{"formula": "Ce₃Ag₄Sn₄(100)", "sg": "Immm", "xc": "ML-DFT (r2SCAN)", "work function Φ [eV]": 3.84}
{"formula": "ScHf9N12", "sg": "Cmmm", "case": "(100) surface", "xc": "ML-DFT (r2SCAN)", "work function Φ [eV]": 2.39}
{"formula": "Hf₄Sn₂IrN₃(001)", "sg": "I4/mmm", "xc": "ML-DFT (r2SCAN)", "work function Φ [eV]": 4.86}
{"formula": "TiFeAl₅(100)", "sg": "P4/mmm", "xc": "ML-DFT (r2SCAN)", "work function Φ [eV]": 4.37}